Estimated by a model fitted to DFT

## film of YPt2 (111) on CaMg2Bi2 (0001)
ML-predicted r2SCAN+rVV10 results
remark: this method failed a lab check: work of separation
work per unit area to separate the interface into two free surfaces: 1.7 J/m2

## film of WTe2 (001) on Ta2N (10-10)
ML-predicted r2SCAN+rVV10 results
work per unit area to separate the interface into two free surfaces: 1.35 J/m2

## film of PdGa (110) on Ba2OTe (001)
ML-predicted r2SCAN+rVV10 results
remark: this method failed a lab check: work of separation
work per unit area to separate the interface into two free surfaces: 0.82 J/m2

## film of NiSb (0001) on Ca2SiO4 (100)
ML-predicted r2SCAN+rVV10 results
remark: this method failed a lab check: work of separation
work per unit area to separate the interface into two free surfaces: 1.26 J/m2

## Pm-3n Nb3Sn(111) on Fd-3m NdPt2(100)
ML-predicted r2SCAN+rVV10 results
work per unit area to separate the interface into two free surfaces: 3.71 J/m2

## film of Pd7Se4 (100) on CsPbF3 (100)
ML-predicted r2SCAN+rVV10 results
remark: this method failed a lab check: work of separation
work per unit area to separate the interface into two free surfaces: 0.67 J/m2

## Cmcm AgCuS(010) on F-43m CdTe(110)
ML-predicted r2SCAN+rVV10 results
work per unit area to separate the interface into two free surfaces: 0.58 J/m2

## film of Cu6Sn5 (001) on CdCN2 (01-12)
ML-predicted r2SCAN+rVV10 results
remark: this method failed a lab check: work of separation
work per unit area to separate the interface into two free surfaces: 0.82 J/m2

## P6/mmm NbB2(10-11) on Pnma PtGe(001)
ML-predicted r2SCAN+rVV10 results
work per unit area to separate the interface into two free surfaces: 2.29 J/m2

## film of MgTe2 (110) on BeSe (110)
ML-predicted r2SCAN+rVV10 results
work per unit area to separate the interface into two free surfaces: 0.4 J/m2

## film of Ta5Si3 (211) on hexagonal MoS2 (0001)
ML-predicted r2SCAN+rVV10 results
remark: this method failed a lab check: work of separation
work per unit area to separate the interface into two free surfaces: 0.82 J/m2

## film of Au (111) on Hf5Si3 (0001)
ML-predicted r2SCAN+rVV10 results
work per unit area to separate the interface into two free surfaces: 3.93 J/m2

## film of CaI2 (0001) on Rb2HgO2 (101)
ML-predicted r2SCAN+rVV10 results
work per unit area to separate the interface into two free surfaces: 0.14 J/m2

## Pnma TiB(101) on P6/mmm AlB2(10-12)
ML-predicted r2SCAN+rVV10 results
work per unit area to separate the interface into two free surfaces: 3.97 J/m2

## CuZn(110) on LaGaO3(120) (orthorhombic perovskite structure)
ML-predicted r2SCAN+rVV10 results
remark: this method failed a lab check: a work of adhesion's change between two substrates
reversible work per unit area to separate the interface into two free surfaces: 1.15 J/m2

## P-3m1 Tm2O2S(0001) on R-3m Sr3V2O8(0001)
ML-predicted r2SCAN+rVV10 results
work per unit area to separate the interface into two free surfaces: 0.85 J/m2

## Ag (001) on top of scheelite-type LiYF4 (101)
ML-predicted r2SCAN+rVV10 results
remark: this method failed a lab check: a work of adhesion's change between two substrates
reversible work per unit area to separate the interface into two free surfaces: 0.4 J/m2

## film of NiAs (10-11) on LaPb3 (111)
ML-predicted r2SCAN+rVV10 results
work per unit area to separate the interface into two free surfaces: 1.82 J/m2

## film of TiSi (210) on t-ZrO2 (001)
ML-predicted r2SCAN+rVV10 results
remark: this method failed a lab check: work of separation
work per unit area to separate the interface into two free surfaces: 1.85 J/m2

## P63/m Si3N4(0001) on P-3m1 AgScSe2(10-10)
ML-predicted r2SCAN+rVV10 results
work per unit area to separate the interface into two free surfaces: 1.75 J/m2

## film of MgAg (100) on CuInO2 (01-12)
ML-predicted r2SCAN+rVV10 results
remark: this method failed a lab check: work of separation
work per unit area to separate the interface into two free surfaces: 1.55 J/m2

## film of NbP (001) on NbO (100)
ML-predicted r2SCAN+rVV10 results
work per unit area to separate the interface into two free surfaces: 3.88 J/m2

## film of Mo2N (001) on CrO2 (110)
ML-predicted r2SCAN+rVV10 results
work per unit area to separate the interface into two free surfaces: 2.53 J/m2

## film of Sc4C3 (100) on Rb2TeCl6 (100)
ML-predicted r2SCAN+rVV10 results
work per unit area to separate the interface into two free surfaces: 0.87 J/m2